Task: estimate the ML-r2SCAN+rVV10 result for SrCr2Bi2O10 [C2/m, #12] (remark: without LO-TO splitting).
Answer: maximum zone-center phonon frequency (no LO-TO splitting) 942 1/cm

Q: What does ML-r2SCAN+rVV10 give for BaCa2MnSe4 [Cmcm, #63] (remark: without LO-TO splitting)?
A: The maximum zone-center phonon frequency (no LO-TO splitting) is 276 1/cm.

Q: What does ML-r²SCAN give for Zn16SeS3O12 [Cmce, #64] (remark: without LO-TO splitting)?
A: The maximum zone-center phonon frequency (no LO-TO splitting) is 595 1/cm.

Task: estimate the ML-r²SCAN result for Cu2ReCl6 [C2/c, #15] (remark: without LO-TO splitting).
Answer: maximum zone-center phonon frequency (no LO-TO splitting) 370 1/cm

Q: What does ML-r2SCAN+rVV10 give for Cd4AlPTe4 [P3, #143] (remark: without LO-TO splitting)?
A: The maximum zone-center phonon frequency (no LO-TO splitting) is 414 1/cm.

Q: What does ML-r²SCAN give for HfSc2Ta2Mn3Co8Sb8 [P-1] (remark: without LO-TO splitting)?
A: The maximum zone-center phonon frequency (no LO-TO splitting) is 286 1/cm.

Task: estimate the ML-r2SCAN+U result for Ca2CrZrO7 [Cm] (remark: without LO-TO splitting).
Answer: maximum zone-center phonon frequency (no LO-TO splitting) 935 1/cm

Task: estimate the ML-r2SCAN+U+rVV10 result for VCa3·2H2O [P21/c, #14] (remark: without LO-TO splitting).
Answer: maximum zone-center phonon frequency (no LO-TO splitting) 1374 1/cm

Task: estimate the ML-r2SCAN+rVV10 result for Cs2AgScBr6 [Fm-3m] (remark: without LO-TO splitting).
Answer: maximum zone-center phonon frequency (no LO-TO splitting) 256 1/cm

Task: estimate the ML-r2SCAN+rVV10 result for Tl2ZrSnSe4 [I-42m, #121] (remark: without LO-TO splitting).
Answer: maximum zone-center phonon frequency (no LO-TO splitting) 249 1/cm

Q: What does ML-r2SCAN+rVV10 give for SrGa2Te2Se2 [Cccm, #66] (remark: without LO-TO splitting)?
A: The maximum zone-center phonon frequency (no LO-TO splitting) is 268 1/cm.

Task: estimate the ML-PBEsol result for CrMo3O12 [Pbcn, #60] (remark: without LO-TO splitting).
Answer: maximum zone-center phonon frequency (no LO-TO splitting) 1066 1/cm

Task: estimate the ML-r2SCAN+rVV10 result for bismuth(III) telluride [C2/m, #12] (remark: without LO-TO splitting).
Answer: maximum zone-center phonon frequency (no LO-TO splitting) 144 1/cm

Q: What does ML-r²SCAN give for Ba3IrO6 [I4/m] (remark: without LO-TO splitting)?
A: The maximum zone-center phonon frequency (no LO-TO splitting) is 736 1/cm.

Task: estimate the ML-r²SCAN result for NiGaO3 [P21/c, #14] (remark: without LO-TO splitting).
Answer: maximum zone-center phonon frequency (no LO-TO splitting) 684 1/cm

Q: What does ML-r²SCAN give for Cr(SH)S [Pnma] (remark: without LO-TO splitting)?
A: The maximum zone-center phonon frequency (no LO-TO splitting) is 2023 1/cm.

Q: What does ML-r²SCAN give for calcium hexafluoroplatinate [R-3, #148] (remark: without LO-TO splitting)?
A: The maximum zone-center phonon frequency (no LO-TO splitting) is 624 1/cm.

Q: What does ML-r²SCAN give for Li2Mg3SnP4 [P-42m, #111] (remark: without LO-TO splitting)?
A: The maximum zone-center phonon frequency (no LO-TO splitting) is 402 1/cm.

Q: What does ML-r²SCAN give for Fe2Al [Cmcm] (remark: without LO-TO splitting)?
A: The maximum zone-center phonon frequency (no LO-TO splitting) is 354 1/cm.

Task: estimate the ML-r2SCAN+U result for Cs5V3F14 [Cccm, #66] (remark: without LO-TO splitting).
Answer: maximum zone-center phonon frequency (no LO-TO splitting) 597 1/cm

Task: estimate the ML-r2SCAN+U result for NaMnO3 [P63/mmc] (remark: without LO-TO splitting).
Answer: maximum zone-center phonon frequency (no LO-TO splitting) 786 1/cm

Task: estimate the ML-r2SCAN+U result for NaBa8Cu3(SbO4)7(SO4) [P1, #1] (remark: without LO-TO splitting).
Answer: maximum zone-center phonon frequency (no LO-TO splitting) 1015 1/cm

Q: What does ML-r2SCAN+rVV10 give for Al4Se3 [Pnnm, #58] (remark: without LO-TO splitting)?
A: The maximum zone-center phonon frequency (no LO-TO splitting) is 442 1/cm.

Q: What does ML-r2SCANh give for SrZn(O2)2 [C2/m, #12] (remark: without LO-TO splitting)?
A: The maximum zone-center phonon frequency (no LO-TO splitting) is 1019 1/cm.